Estimates, from a fitted model

# ML-estimated volume per atom [Å³ per atom]; ML-estimated Debye temperature [kelvin]; ML-estimated bulk modulus [gigapascals]
Mg4InGaO7: 11.13, 575, 152
Zr2Se3: 22.6, 275, 70
SrSiH2O4: 10.93, 471, 68
Rb3ScP2O8: 15.00, 410, 60
Ca3Cd8Pd4: 21.5, 212, 69
LuRh2In: 17.32, 296, 157
Zn0.22Mg0.78Fe2O4: 10.55, 591, 174
Cu3H20Pd14Br4Cl2O12: 12.13, 241, 51